{"compound": "LaRu2Ga2B", "space_group": "P4/mmm", "system": "neutral Ga vacancy, Ga-rich", "method": "ML-r²SCAN", "energy of formation [eV]": 2.74}
{"compound": "VO", "space_group": "P21212", "system": "neutral O vacancy, O-rich", "method": "ML-r²SCAN+U", "energy of formation [eV]": 5.92}
{"compound": "Ba6Zn2N", "space_group": "P21/c", "system": "neutral nitrogen vacancy defect (Vac_N), N-rich regime", "method": "ML-r²SCAN", "energy of formation [eV]": 1.89}
{"compound": "PbTiO4", "space_group": "I41/a", "system": "neutral O vacancy, O-rich", "method": "ML-r²SCAN", "energy of formation [eV]": 1.48}
{"compound": "BiCuSe2", "space_group": "P2/c", "system": "neutral Se vacancy, Se-rich", "method": "ML-r²SCAN+D4", "energy of formation [eV]": 1.83}
{"compound": "Zr5HfN6", "space_group": "C2/m", "system": "neutral N vacancy, N-rich", "method": "ML-r²SCAN", "energy of formation [eV]": 3.44}
{"compound": "Hg2In4Pb3", "space_group": "P-3m1", "system": "neutral indium vacancy defect (Vac_In), In-rich regime", "method": "ML-r²SCAN", "energy of formation [eV]": 0.30}
{"compound": "Ti5Re2C7", "space_group": "P-6m2", "system": "neutral carbon vacancy defect (Vac_C), C-rich regime", "method": "ML-r²SCAN", "energy of formation [eV]": 0.13}
{"compound": "Ca3La5N7", "space_group": "R3m", "system": "neutral N vacancy, N-rich", "method": "ML-r²SCAN", "energy of formation [eV]": 2.18}
{"compound": "YNi12B6", "space_group": "R-3m", "system": "neutral nickel vacancy defect (Vac_Ni), Ni-rich regime", "method": "ML-r²SCAN", "energy of formation [eV]": 1.69}
{"compound": "LiLa2Lu2Cu3S7", "space_group": "Imm2", "system": "neutral S vacancy, S-rich", "method": "ML-r²SCAN", "energy of formation [eV]": 4.04}
{"compound": "YPd2V2", "space_group": "I4/mmm", "system": "neutral V vacancy, V-rich", "method": "ML-r²SCAN", "energy of formation [eV]": 1.48}
{"compound": "barium tetragermanate-type BaSi4O9", "space_group": "P321", "system": "neutral oxygen vacancy defect (Vac_O), O-rich regime", "method": "ML-r²SCAN", "energy of formation [eV]": 5.98}
{"compound": "LaPdCa", "space_group": "P-62m", "system": "neutral La vacancy, La-rich", "method": "ML-r²SCAN", "energy of formation [eV]": 1.91}
{"compound": "Sr7Ti(ScO3)6", "space_group": "R-3", "system": "neutral Sr vacancy, Sr-rich", "method": "ML-r²SCAN", "energy of formation [eV]": 8.36}
{"compound": "Fe5Zn2B", "space_group": "I4/mcm", "system": "neutral boron vacancy defect (Vac_B), B-rich regime", "method": "ML-r²SCAN", "energy of formation [eV]": 1.44}
{"compound": "B6TeO12", "space_group": "R-3", "system": "neutral oxygen vacancy defect (Vac_O), O-rich regime", "method": "ML-r²SCAN", "energy of formation [eV]": 2.88}
{"compound": "Be(OH)2", "space_group": "P212121", "system": "neutral H vacancy, H-rich", "method": "ML-r²SCAN", "energy of formation [eV]": 3.25}
{"compound": "Ca4SbPO", "space_group": "I4mm", "system": "neutral oxygen vacancy defect (Vac_O), O-rich regime", "method": "ML-r²SCAN", "energy of formation [eV]": 6.98}
{"compound": "KAu2In3", "space_group": "C2/m", "system": "neutral potassium vacancy defect (Vac_K), K-rich regime", "method": "ML-r²SCAN", "energy of formation [eV]": 1.70}
{"compound": "Ca4MgS5", "space_group": "I4/mmm", "system": "neutral sulfur vacancy defect (Vac_S), S-rich regime", "method": "ML-r²SCAN+rVV10", "energy of formation [eV]": 5.10}
{"compound": "Pd3In5", "space_group": "R-3m", "system": "neutral palladium vacancy defect (Vac_Pd), Pd-rich regime", "method": "ML-r²SCAN", "energy of formation [eV]": 1.12}
{"compound": "Zr2ScIn", "space_group": "Fm-3m", "system": "neutral zirconium vacancy defect (Vac_Zr), Zr-rich regime", "method": "ML-r²SCAN", "energy of formation [eV]": 1.30}
{"compound": "Mg4Sc9Cu2Ni6", "space_group": "P-6m2", "system": "neutral magnesium vacancy defect (Vac_Mg), Mg-rich regime", "method": "ML-r²SCAN", "energy of formation [eV]": 1.12}